crystal; method; remark; electron barrier [eV]
H-terminated diamond(111) covered by Nb₃Au; ML-r2SCAN with HSE06 band edges; this method failed a lab check; 4.68
GaAs(001) covered by Sc₂Pt; ML-r2SCAN with HSE06 band edges; this method failed a lab check; 0.34
ScNi2Ga on GaN(0001); ML-r2SCAN with HSE06 band edges; this method failed a lab check; 0.92
H-terminated diamond(110) covered by Sr₅Ge₃; ML-r2SCAN with HSE06 band edges; this method failed a lab check; 3.70
ZnO(10-10) covered by Nb₃Ga; ML-r2SCAN with HSE06 band edges; this method failed a lab check; -0.10
4H-SiC(0001) covered by Pt₂Si; ML-r2SCAN with HSE06 band edges; this method failed a lab check; 1.80
In₂AsP(001) covered by ScAl₃; ML-r2SCAN with HSE06 band edges; this method failed a lab check; -0.21
Sc3Si5 on SiGe(001); ML-r2SCAN with HSE06 band edges; this method failed a lab check; 0.27
α-Ga₂O₃(0001) covered by Ni₃Ge; ML-r2SCAN with HSE06 band edges; this method failed a lab check; 1.23
SiGe(110) covered by CoSn₂; ML-r2SCAN with HSE06 band edges; this method failed a lab check; 0.76
Si(110) covered by TaB₂, with Zn segregated at the interface; ML-r2SCAN with HSE06 band edges; this method failed a lab check; 0.46
Cd₂SeTe(001) covered by NiAl; ML-r2SCAN with HSE06 band edges; this method failed a lab check; 0.02